Rough figures, taken from calculations and perturbed at random.

We consider substitutional Sn on the Ge site at the GaAs/Ge(001) interface (impurity sheet density 0.78×10¹⁴ cm⁻²), for which the approximate r²SCAN band line-up shift (GaAs minus Ge) is about 0.01 eV.
The approximate r²SCAN value of the shift in band alignment of In0.25Ga0.75N with respect to GaN for Fe substituting for Ga or In at the In0.25Ga0.75N/GaN(0001) interface (impurity sheet density 2.85×10¹⁴ cm⁻²) (remark: a nearly equal site gives another shift) is about -0.04 eV.
Q: What is the approximate HSE band line-up shift (GaAs minus Ge) for Si in place of Ge at the interface of GaAs on Ge(001) (1.55×10¹⁴ per cm²)? A: about -0.04 eV.
Our approximate r²SCAN estimate of the change in band offsets (germanium relative to silicon) for C_Ge or C_Si at the Ge/Si(001) interface (impurity sheet density 1.69×10¹⁴ cm⁻²) is -0.01 eV.
Using approximate HSE, we find that the shift in band alignment of In0.5Al0.5As with respect to In0.5Ga0.5As for interfacial As-site Bi in the In0.5Al0.5As/In0.5Ga0.5As(001) heterostructure (impurity sheet density 1.44×10¹⁴ cm⁻²) is about 0.0 eV.
For the band line-up shift (GaP minus Si) of substitutional N on the Si site at the GaP/Si(001) interface (impurity sheet density 1.69×10¹⁴ cm⁻²) (remark: another sort of site lies lower), approximate r²SCAN yields about -0.03 eV.
For reference, the approximate r²SCAN shift in band alignment of In0.5Al0.5As with respect to InP for N substituting for As or P at the In0.5Al0.5As/InP(001) interface (impurity sheet density 1.43×10¹⁴ cm⁻²) is about 0.0 eV.
